Neural-network predictions (not calculations).

Formula, Theory, Remark, Result
film of LaCuOS(102) on NaBr(100), ML-r²SCAN+rVV10 with HSE06 band edges, -, hole barrier from LaCuOS into NaBr 2.67 eV
film of AlP(111)A on CaCd2Sb2(0001), ML-r²SCAN+rVV10 with HSE06 band edges, -, hole barrier from AlP into CaCd2Sb2 -1.19 eV
film of NaScO2(0001) on cubic ZrO2(111), ML-r²SCAN+rVV10 with HSE06 band edges, -, hole barrier from NaScO2 into ZrO2 3.91 eV
film of RbLuSe2(10-14) on Si2N2O(110), ML-r²SCAN+rVV10 with HSE06 band edges, -, hole barrier from RbLuSe2 into Si2N2O 1.59 eV
P-3m1 Nd2O3(0001) on Fm-3m SrTe(100), ML-r²SCAN+rVV10 with HSE06 band edges, 4f levels left out, hole barrier from Nd2O3 into SrTe -2.17 eV
film of CaB2O4(101) on NaScO2(10-14), ML-r²SCAN+rVV10 with HSE06 band edges, -, hole barrier from CaB2O4 into NaScO2 -1.35 eV
I-42d ZnSiAs2(100) on P4/nmm BiOBr(001), ML-r²SCAN+rVV10 with HSE06 band edges, -, hole barrier from ZnSiAs2 into BiOBr 2.50 eV
film of PtAs2(110) on Ag2BaSnS4(001), ML-r²SCAN+rVV10 with HSE06 band edges, -, hole barrier from PtAs2 into Ag2BaSnS4 -0.15 eV
C2/c LaNbO4(010) on P-4m2 AlInAs2(112) [zincblende (110)], ML-r²SCAN+rVV10 with HSE06 band edges, -, hole barrier from LaNbO4 into AlInAs2 -3.69 eV
"film of SrSi6N8(010) on YPO4(110), fit 2", ML-r²SCAN+rVV10 with HSE06 band edges, -, hole barrier from SrSi6N8 into YPO4 2.88 eV
Pnma Sb2Se3(100) on C2/m AlWO4(20-1), ML-r²SCAN+rVV10 with HSE06 band edges, -, hole barrier from Sb2Se3 into AlWO4 1.40 eV
film of Lu2WO6(100) on NaErS2(10-14), ML-r²SCAN+rVV10 with HSE06 band edges, 4f levels left out, hole barrier from Lu2WO6 into NaErS2 -2.41 eV
P42/mbc PdSe(100) on I-42d CuPN2(100), ML-r²SCAN+rVV10 with HSE06 band edges, -, hole barrier from PdSe into CuPN2 0.41 eV
"P21/c SrBiO3(011) on F-43m GaAs(100), fit 2", ML-r²SCAN+rVV10 with HSE06 band edges, -, hole barrier from SrBiO3 into GaAs -0.80 eV
film of Cu2CdSiTe4(110) on Cu3TaTe4(110), ML-r²SCAN+rVV10 with HSE06 band edges, -, hole barrier from Cu2CdSiTe4 into Cu3TaTe4 0.02 eV
film of cubic ZrO2(111) on ScPO4(110), ML-r²SCAN+rVV10 with HSE06 band edges, -, hole barrier from ZrO2 into ScPO4 0.92 eV
Pmn21 Ag3PSe4(010) on Pnma SnS(100), ML-r²SCAN+rVV10 with HSE06 band edges, -, hole barrier from Ag3PSe4 into SnS -0.79 eV
I-42d AgGaTe2(110) on R-3m Bi2Se3(0001), ML-r²SCAN+rVV10 with HSE06 band edges, -, hole barrier from AgGaTe2 into Bi2Se3 0.66 eV
Pnnm PtO2(110) on F-43m ScPdSb(110), ML-r²SCAN+rVV10 with HSE06 band edges, -, hole barrier from PtO2 into ScPdSb -1.20 eV
film of BaO2(001) on rhombohedral Al2O3(01-12), ML-r²SCAN+rVV10 with HSE06 band edges, -, hole barrier from BaO2 into Al2O3 1.10 eV
film of LiB3O5(210) on AlGaN2(100) [wurtzite (11-20)], ML-r²SCAN+rVV10 with HSE06 band edges, -, hole barrier from LiB3O5 into AlGaN2 -2.23 eV
film of CaSc2O4(001) on Rb2HgO2(101), ML-r²SCAN+rVV10 with HSE06 band edges, -, hole barrier from CaSc2O4 into Rb2HgO2 0.06 eV
R-3c AlF3(0001) on Pnma Cs2S(100), ML-r²SCAN+rVV10 with HSE06 band edges, -, hole barrier from AlF3 into Cs2S -7.25 eV
P42/mnm MgF2(101) on I-42d CuAlTe2(110), ML-r²SCAN+rVV10 with HSE06 band edges, -, hole barrier from MgF2 into CuAlTe2 -6.03 eV